# Surrogate-model predictions for real and hypothetical materials

| Compound | Theory | Remark | ΔE_form [eV/atom] |
|---|---|---|---|
| amorphous SiLaON (20.9 at.% Si, 17.1 at.% La, 51.5 at.% O and 10.6 at.% N) | ML-r2SCAN+rVV10 | a learned potential made the glass | -3.05 |
| amorphous silicon zinc aluminum oxide (Si₀.₇₃Zn₀.₁₉Al₀.₀₈O₁.₇₇) | ML-r2SCAN+rVV10 | a learned potential made the glass | -2.77 |
| amorphous Hf58Al22Zr10W10 oxynitride with 5% N | ML-r2SCAN+rVV10 | a learned potential made the glass | -3.31 |
| amorphous yttrium silicon hafnium oxide (Y₀.₄₄Si₀.₃₃Hf₀.₂₃O₁.₇₈) | ML-r2SCAN+rVV10 | a learned potential made the glass | -3.55 |
| amorphous Cr-Fe-P (24 at.% Fe and 9 at.% P, balance Cr) | ML-DFT (r2SCAN) | a learned potential made the glass | 0.26 |
| amorphous Ta-Nb-O (cation ratio Ta:Nb = 74:26) | ML-r2SCAN+rVV10 | a learned potential made the glass | -2.98 |
| amorphous Si₀.₈₁₉N₀.₁₈₁:H (6 at.% H, 2.383 g/cc) | ML-r2SCAN+rVV10 | a learned potential made the glass | -0.07 |
| amorphous silicon strontium phosphorus oxide (Si₀.₇₂Sr₀.₁₈P₀.₁O₁.₈₇) | ML-r2SCAN+rVV10 | a learned potential made the glass | -2.99 |
| amorphous C71As29 at 2.315 g/cm³ | ML-r2SCAN+rVV10 | a learned potential made the glass | 0.48 |
| amorphous Ta50Al22Cr16Si12 oxynitride with 45% N | ML-r2SCAN+rVV10 | a learned potential made the glass | -2.14 |
| amorphous GaYAlON (23.5 at.% Ga, 11.3 at.% Y, 8.7 at.% Al, 38.3 at.% O and 18 at.% N) | ML-r2SCAN+rVV10 | a learned potential made the glass | -2.18 |
| amorphous Ca-La-Zr (25 at.% La and 19 at.% Zr, balance Ca) | ML-DFT (r2SCAN) | a learned potential made the glass | 0.16 |
| amorphous Al64Ti21Si15 oxide | ML-r2SCAN+rVV10 | a learned potential made the glass | -3.19 |
| amorphous Y67Ni14Al13Hf6 oxide | ML-r2SCAN+rVV10 | a learned potential made the glass | -3.55 |
| amorphous Sn-Si-O (cation ratio Sn:Si = 58:42) | ML-r2SCAN+rVV10 | a learned potential made the glass | -2.19 |
| amorphous Sc41In39Sn20 oxide | ML-r2SCAN+rVV10 | a learned potential made the glass | -2.56 |
| amorphous SiCaYON (21.8 at.% Si, 13.6 at.% Ca, 5.8 at.% Y, 44.7 at.% O and 14.1 at.% N) | ML-r2SCAN+rVV10 | a learned potential made the glass | -2.80 |
| amorphous indium gallium tungsten oxide (In₀.₅Ga₀.₃₈W₀.₁₂O₁.₆₈) | ML-r2SCAN+rVV10 | a learned potential made the glass | -1.93 |
| amorphous K25Sb11Se28Te36 | ML-r2SCAN+rVV10 | a learned potential made the glass | -0.33 |
| amorphous As-Te-Se-Ge (32 at.% Te, 18 at.% Se and 17 at.% Ge, balance As) | ML-r2SCAN+rVV10 | a learned potential made the glass | 0.03 |
| amorphous Sn51Zn22Al14Si13 oxide | ML-r2SCAN+rVV10 | a learned potential made the glass | -2.07 |
| amorphous Ta-N (32 at.% N, balance Ta) | ML-DFT (r2SCAN) | a learned potential made the glass | -0.55 |
| amorphous Hf52Zr18Ta17Si13 oxide | ML-r2SCAN+rVV10 | a learned potential made the glass | -3.48 |
| amorphous Ge-Te-Mg-S (35 at.% Te, 17 at.% Mg and 10 at.% S, balance Ge) | ML-r2SCAN+rVV10 | a learned potential made the glass | -0.27 |